Estimated by a model fitted to DFT

{"formula": "monoclinic HfO2", "case": "Ag_Hf-Na_Hf pair", "xc": "surrogate HSE06", "remark": "shallow levels aren't counted", "energy of the -1/-2 transition below the conduction band bottom [eV]": 4.64}
{"formula": "4H-SiC", "case": "Ga on Si's site next to interstitial Co", "xc": "ML-predicted HSE06", "complex binding energy for total charge +1 [eV]": 1.32}